Surrogate-model predictions

surrogate r²SCAN+rVV10 gives Pm-3m MgAg(100) on Fm-3m VN(100) a separation work of 1.51 J m⁻².

surrogate r²SCAN+rVV10 predicts that Au(110) grown on BiInO₃(100) (remark: this method failed a lab check: work of separation) has a separation work of 1.08 J m⁻².

surrogate r²SCAN+rVV10 gives Nb₂B₃(010) grown on ScPt₃(100) a separation work of 4.78 J m⁻².

surrogate r²SCAN+rVV10 gives I4/m Ta4N5(001) on P42/mnm SnO2(100) (remark: this method failed a lab check: work of separation) a separation work of 2.49 J m⁻².

surrogate r²SCAN+rVV10 gives rhombohedral LaAlO₃(101̄4) grown on CsAuCl₃(112) a separation work of 0.65 J m⁻².

surrogate r²SCAN+rVV10 gives trigonal SiO₂(011̄1) grown on Nd₂O₃(011̄1) a separation work of 2.18 J m⁻².

surrogate r²SCAN+rVV10 gives NiSb₂(101) grown on NbP(101) a separation work of 1.79 J m⁻².

surrogate r²SCAN+rVV10 predicts that I-42m Ag2BaGeS4(001) on R-3m SrZrN2(10-14) has a separation work of 0.75 J m⁻².

surrogate r²SCAN+rVV10 predicts that a film of Pb(111) on Si-terminated Mo₃Si(110) (remark: this method has passed no lab check, and failed one on pairs that react) has an ideal work of separation (W_sep) of 1.28 J m⁻².

surrogate r²SCAN+rVV10 predicts that Sr(101̄0) grown on YAg(110) has a separation work of 1.2 J m⁻².

surrogate r²SCAN+rVV10 gives SiS₂(010) grown on BiI₃(011̄2) a separation work of 0.2 J m⁻².

surrogate r²SCAN+rVV10 predicts that Al(110) grown on CaNb₂O₄(100) (remark: this method failed a lab check: work of separation) has a separation work of 1.44 J m⁻².

surrogate r²SCAN+rVV10 gives YSi(010) grown on BaZnF₄(010) (remark: this method failed a lab check: work of separation) a separation work of 1.03 J m⁻².

surrogate r²SCAN+rVV10 gives Nb₃Si(100) grown on BiOF(001) (remark: this method failed a lab check: work of separation) a separation work of 1.36 J m⁻².

surrogate r²SCAN+rVV10 predicts that PtGe(011) grown on Sr(0001) has a separation work of 2.15 J m⁻².

surrogate r²SCAN+rVV10 gives WC(112̄0) grown on ScB₂(0001) a separation work of 5.33 J m⁻².

surrogate r²SCAN+rVV10 gives a film of Sn(100) on Li₂O(110) (remark: this method failed a lab check: a work of adhesion's change between two substrates) an ideal work of separation (W_sep) of 0.68 J m⁻².

surrogate r²SCAN+rVV10 gives a film of Cd(0001) on Nb₂C(0001) (remark: this method has passed no lab check, and failed one on pairs that react) an ideal work of separation (W_sep) of 2.91 J m⁻².

surrogate r²SCAN+rVV10 gives LaSb(100) grown on BaHBr(001) (remark: this method failed a lab check: work of separation) a separation work of 0.7 J m⁻².

surrogate r²SCAN+rVV10 predicts that Fm-3m NdSe(100) on Fm-3m LiBr(100) (remark: this method failed a lab check: work of separation) has a separation work of 0.44 J m⁻².

surrogate r²SCAN+rVV10 gives Nb₃Te(111) grown on TiSi₂(001) [Fddd] a separation work of 3.62 J m⁻².

surrogate r²SCAN+rVV10 predicts that LaSe(100) grown on hexagonal Co(101̄1) has a separation work of 2.15 J m⁻².

surrogate r²SCAN+rVV10 gives La₂Hf₂O₇(110) grown on PbSe(110) a separation work of 0.49 J m⁻².

surrogate r²SCAN+rVV10 predicts that Im-3m V(111) on P21/c Co2Al9(101) has a separation work of 4.18 J m⁻².

surrogate r²SCAN+rVV10 predicts that Ho(0001) grown on TaGe₂(0001) has a separation work of 3.22 J m⁻².

surrogate r²SCAN+rVV10 gives LaCu₂(101̄1) grown on ScPt₃(110) a separation work of 4.03 J m⁻².

surrogate r²SCAN+rVV10 predicts that cubic CdS(100) grown on SrSnO₃(010) has a separation work of 1.31 J m⁻².

surrogate r²SCAN+rVV10 predicts that CoSn₂(110) grown on NiCl₂(0001) (remark: this method failed a lab check: work of separation) has a separation work of 0.3 J m⁻².

surrogate r²SCAN+rVV10 gives Pm-3m NdCd(111) on P-3m1 Ge2As2Te5(0001) (remark: this method failed a lab check: work of separation) a separation work of 2.02 J m⁻².

surrogate r²SCAN+rVV10 predicts that P6/mmm YSi2(10-10) on Cmcm YSi(001) has a separation work of 1.84 J m⁻².

surrogate r²SCAN+rVV10 gives TiAl(001) grown on Ni₃P(101) a separation work of 4.68 J m⁻².

surrogate r²SCAN+rVV10 gives R-3m NaInS2(10-14) on Pnma Sb2S3(100) a separation work of 0.31 J m⁻².